Calculated results with some random noise added

α-Al2O3 in R-3c, interstitial O
functional: approximate HSE06
(0/-2) level measured from the valence band maximum: 4.11 eV

La2O3 in P-3m1, Sc substituting La and migrating via a La vacancy in charge state -3, hexagonal
functional: approximate r2SCAN
migration enthalpy (within the (0 0 1) plane): 1.13 eV

cubic diamond (C), V_C vacancy beside Be at a C site
functional: approximate HSE06
E(+1/0) − E_VBM: 0.48 eV

monoclinic Ga2O3, S occupying one O site directly beside the Li-on-Ga substitution
functional: approximate HSE06
remark: Li_Ga–S_O(+6) may not be converged; S_O(+4) may not be converged; the host may rearrange around S_O(+4)
binding energy (positive if they attract) (Li_Ga(+1) + S_O(+4) + h⁺ → Li_Ga–S_O(+6)): 6.23 eV

ferroelectric orthorhombic HfO2, Al on Hf's site next to La on Hf's site
functional: approximate HSE06
binding energy for E_F pinned at the conduction band's bottom: 0.16 eV

wurtzite AlN in P63mc, Sc_Al-N_i pair
functional: approximate HSE06
binding energy evaluated at the conduction band's bottom: 1.02 eV

Hf0.5Zr0.5O2 in hafnia's polar orthorhombic form, with Hf and Zr in alternate (001) planes, interstitial O atom adjacent to the O interstitial
functional: approximate HSE06
remark: the host may rearrange around O_i–O_i(+4); O_i–O_i(+4) may not be converged
location of ε(+4/+2) above the valence band edge: 0.89 eV

Ag in Fm-3m, He migration by the interstitial mechanism, fcc
functional: approximate r2SCAN
kinetic barrier to long-range diffusion (in all three dimensions): 0.1 eV